(101) ScGeNbO₆ surface (space group No. 30), from the bulk band edges
functional: ML-r²SCAN+U
E_vac − E_VBM: 7.36 eV

CaGeN₂ (001)/tetragonal BaTiO₃ (100) interface
functional: ML-r²SCAN+rVV10 with HSE06 band edges
VBM of CaGeN₂ relative to BaTiO₃: 1.43 eV

CdSiSb2 (space group I-42d)
functional: ML-HSE06
high-frequency dielectric constant: 13.5

2L-Sr₃Ir₂O₅Br₂
functional: ML-r²SCAN+rVV10
remark: this method failed a lab check
interlayer separation energy: 0.351 J/m^2

Mn₂HF₁₀ (space group No. 121)
functional: ML-r²SCAN+U
remark: without LO-TO splitting
maximum zone-center phonon frequency (no LO-TO splitting): 2363 cm⁻¹

Ca₂BiZnO₅ (space group No. 36)
functional: ML-r2SCAN
predicted band gap: 0.00 eV

glassy Y₀.₇₂La₀.₂₈Ox
functional: ML-r2SCAN
remark: a learned potential made the glass
ε(0): 20.3

Sc3Ta2N4 (space group C2/m)
functional: ML-r2SCAN
remark: without LO-TO splitting
maximum zone-center phonon frequency (no LO-TO splitting): 631 cm⁻¹